Machine-learning estimates, not calculations

As on N's site next to interstitial F in wurtzite GaN in P63mc was studied in ML-HSE06 (remark: shallow levels aren't counted), where its energy of the +1/-1 transition above the valence band top equals 1.25 eV.

Within ML-HSE06, a nearest-neighbor pair of tin substituting for gallium and manganese substituting for gallium in β-Ga2O3 (remark: shallow levels aren't counted) is found to have a +2/+1 level, VBM-referenced of 1.35 eV.

Within ML-HSE06, a complex of a Ni atom at an interstitial site and an extra, interstitial O atom in monoclinic ZrO2 is found to have a binding energy (positive if they attract) (between neutral defects) of 1.88 eV.

Br on O's site next to O on Ge's site in quartz-type GeO2 was studied in ML-predicted HSE06 (remark: shallow levels aren't counted), where its +3/+2 level, VBM-referenced equals 0.4 eV.

The C_i-Cl_i complex in wurtzite AlN in P63mc was studied in ML-HSE06, where its charge-conserving binding energy for C_i(0) + Cl_i(0) → C_i–Cl_i(0) equals 1.9 eV.

A complex of arsenic in place of one boron atom and sodium at a boron site in cubic BN was studied in ML-estimated HSE06, where its binding energy associated with As_B(0) + Na_B(-2) → As_B–Na_B(-2) equals 0.6 eV.

Within ML-predicted HSE06, a nearest-neighbor pair of an extra, interstitial Be atom and a Ru_Ge substitution in diamond-cubic Ge in Fd-3m is found to have a neutral-state association energy of 1.01 eV.

Cr on interstitial sites in charge state +2 in SnO (tetragonal) was studied in ML-estimated r2SCAN, where its kinetic barrier to long-range diffusion equals 0.72 eV.

Within ML-estimated HSE06, the Ti_Si-Si_i complex in diamond cubic Si is found to have a binding energy (positive if they attract) (Ti_Si(0) + Si_i(+2) → Ti_Si–Si_i(+2)) of 0.92 eV.

Within ML-HSE06, Be on W's site next to Na on W's site in bulk 2H-WS2 (remark: shallow levels aren't counted) is found to have a -2/-3 ionization level above the VBM of 1.22 eV.

Within surrogate r2SCAN, As_Si + V_Si complex [-1] in SiC in P63mc (4H) is found to have a kinetic barrier to long-range diffusion of 3.76 eV.

A complex of a Ge atom occupying an Al site and interstitial Li in rhombohedral LaAlO3 was studied in ML-HSE06 (remark: shallow levels aren't counted), where its transition level above valence band (+1/0) equals 5.17 eV.

The Hf monovacancy as a nearest neighbour of substitutional Na on the Hf site in HfSiO4 in I41/amd was studied in ML-predicted HSE06 (remark: shallow levels aren't counted), where its transition level above valence band (-1/-3) equals 1.97 eV.

A nearest-neighbor pair of the Ga vacancy and a Li_Ga substitution in zinc-blende GaAs was studied in ML-predicted HSE06 (remark: shallow levels aren't counted), where its (-2/-3) level measured from the valence band maximum equals 0.84 eV.

Within ML-predicted HSE06, a vacancy of Ga next to interstitial O in InGaZnO4 in P2/m (an ordered alloy) is found to have a pair binding energy (v_Ga(0) + O_i(+1) + h⁺ → v_Ga–O_i(+2)) of 2.69 eV.

An Y atom occupying a Ga site beside a Ga_Sb substitution in zinc-blende GaSb was studied in estimated HSE06, where its binding energy (positive if they attract) (Fermi level at the conduction band's bottom) equals 0.19 eV.